Estimates, from a fitted model

Columns: ML-estimated band gap [electronvolts]; ML-estimated Debye temperature [K]
In0.88Ga0.12P0.559Sb0.441, 0.59 250
AlSb2Se4Br, 1.45 170
Mg2AsN3, 4.01 660
Zn3CaO4, 3.52 400
Ge0.08TePb0.92, 0.30 170
Dy3InS6, 2.07 270
Te0.01Se0.99, 1.86 150
Li0.98Ag0.02InSe2, 2.64 220
RbSn2BiSe4, 1.06 160
K0.4Cs1.6NaInCl6, 4.64 190
K2.18Sr0.998Ce0.001NbO2.821, 1.56 320
Cd3AsO4Br, 3.14 240
CdCu2GeSe6S2, 1.43 220
Bi2Te1.8384S0.9045O0.2261I0.01, 0.34 160
Li2CuMoCl2O4, 2.49 290
EuSbO4, 3.71 410